Read every value below as a machine-learned estimate of what the stated method would give, not as a calculation or measurement. Some random noise has been added.

ML-estimated HSE06 | a complex of an interstitial S atom and the Ag interstitial at nearest-neighbour separation in bixbyite Y2O3 | defect binding energy (pair and separate parts all uncharged, positive means bound) | 3.2 eV
The ML-estimated HSE06 functional places the pair binding energy (energy of the isolated neutral defects minus that of the neutral pair) for the first-neighbour pair formed by La occupying one Ge site and a single Ge vacancy in rutile GeO2 at 2.9 eV.
Method: ML-estimated HSE06; property: association energy (energy released on pairing, with all species neutral); structure: WS2 (P63/mmc) containing Nb substituting for W and the Br_S substitutional defect as nearest neighbours; value: 1.5 eV.
The value we adopt for the ML-estimated HSE06 pair binding energy of one B atom in an interstitial position and B on the Y sublattice in adjacent positions in the Y2O3 (Ia-3) lattice (remark: all defects neutral) is about 3.4 eV.
Property: pair binding energy; system: P at a site normally held by Si next to Ba at a site normally held by Si in 4H-SiC (remark: all defects neutral); ML-estimated HSE06 value: 2.3 eV.
For the Mn_Y substitutional defect next to one Cd atom in place of a host Y atom in Y2O3 (Ia-3), the pair stabilization energy (energy saved by combining two neutral defects into a neutral complex) expected from ML-estimated HSE06 is about 1.1 eV.
ML-estimated HSE06 predicts the binding energy (energy released when two neutral defects form a neutral pair) for the nearest-neighbour pair of the Al_i defect and substitutional Cd on the B site in bulk hexagonal BN to be about 8.3 eV.
The complex binding energy (sum of the two neutral formation energies minus that of the neutral pair) obtained with ML-estimated HSE06 for Zr at an interstitial site next to the In-on-Zn substitution in zinc-blende ZnTe is 0.8 eV.
For the pair dissociation energy (energy needed to split the neutral pair into isolated neutral defects) of one Si atom in place of a host Sb atom directly beside substitutional Sc on the Ga site in zinc-blende GaSb, ML-estimated HSE06 yields 0.23 eV.
ML-estimated HSE06 predicts the neutral-state binding energy for BN (P63/mmc) containing substitutional Si on the N site and substitutional O on the N site as nearest neighbours to be 3.8 eV.
For substitutional Co on the Ga site paired with the Al_Ga substitutional defect at nearest-neighbour distance in zinc-blende GaP, the ML-estimated HSE06 neutral-pair binding energy is 0.25 eV.
For SnO2 (P42/mnm) containing a single Ag atom replacing Sn and a single Ta interstitial as nearest neighbours, we find the ML-estimated HSE06 complex binding energy (sum of the two neutral formation energies minus that of the neutral pair) to be 7.1 eV.
The ML-estimated HSE06 data give the binding energy for BeO containing an extra Sc atom between lattice sites and P on the Be sublattice as nearest neighbours (remark: all defects neutral) as about 0.8 eV.
Turning to the first-neighbour pair formed by one Pd atom in an interstitial position and one Ni atom in place of a host Cd atom in zinc-blende CdTe, the ML-estimated HSE06 complex binding energy (sum of the two neutral formation energies minus that of the neutral pair) amounts to about 1.2 eV.
